Q: What does ML-r2SCAN+rVV10 with HSE06 band edges give for a film of Ti3InN(110) [Pm-3m] on K3P(0001) [P6_3/mmc] (remark: this method failed a lab check)?
A: The n-type Schottky barrier height is -0.24 eV.

Task: estimate the ML-r2SCAN+rVV10 with HSE06 band edges result for a film of Fe(110) [Im-3m] on Na2S(111) [Fm-3m] (remark: this method failed a lab check).
Answer: n-type Schottky barrier height 0.96 eV

Task: estimate the ML-r2SCAN+rVV10 with HSE06 band edges result for a film of Ti5Te4(110) [I4/m] on Cu2CdSiTe4(110) [I-42m] (remark: this method failed a lab check).
Answer: n-type Schottky barrier height 0.50 eV

Task: estimate the ML-r2SCAN+rVV10 with HSE06 band edges result for a film of TiTe2(0001) [P-3m1] on Ca3GeO(121) [Imma] (remark: this method failed a lab check).
Answer: n-type Schottky barrier height 0.83 eV

Task: estimate the ML-r2SCAN+rVV10 with HSE06 band edges result for a film of Pt(110) [Fm-3m] on CaGa2As2(11-20) [R-3m] (remark: this method failed a lab check).
Answer: n-type Schottky barrier height 0.82 eV

Q: What does ML-r2SCAN+rVV10 with HSE06 band edges give for a film of Rh(111) [Fm-3m] on SrS(100) [Fm-3m] (remark: this method failed a lab check)?
A: The n-type Schottky barrier height is 1.04 eV.

Q: What does ML-r2SCAN+rVV10 with HSE06 band edges give for a film of Al(111) [Fm-3m] on ScAlN2(100) [Pmc2_1] [wurtzite (11-20)] (remark: this method failed a lab check)?
A: The n-type Schottky barrier height is 1.55 eV.

Q: What does ML-r2SCAN+rVV10 with HSE06 band edges give for a film of Ta3Al2C(100) [P4_132] on CaMg2As2(0001) [P-3m1] (remark: this method failed a lab check)?
A: The n-type Schottky barrier height is 0.67 eV.

Task: estimate the ML-r2SCAN+rVV10 with HSE06 band edges result for a film of InBi(001) [P4/nmm] on GaN(10-10) [P6_3mc] (remark: this method failed a lab check).
Answer: n-type Schottky barrier height 1.38 eV

Task: estimate the ML-r2SCAN+rVV10 with HSE06 band edges result for Fm-3m Au(100) on Pnma BaSi2O5(100) (remark: this method failed a lab check).
Answer: n-type Schottky barrier height 4.55 eV

Task: estimate the ML-r2SCAN+rVV10 with HSE06 band edges result for a film of NbP(001) [I4_1md] on BeSe(110) [F-43m] (remark: this method failed a lab check).
Answer: n-type Schottky barrier height 1.55 eV

Q: What does ML-r2SCAN+rVV10 with HSE06 band edges give for a film of Al(111) [Fm-3m] on Cs2TeCl6(100) [Fm-3m] (remark: this method failed a lab check)?
A: The n-type Schottky barrier height is 1.14 eV.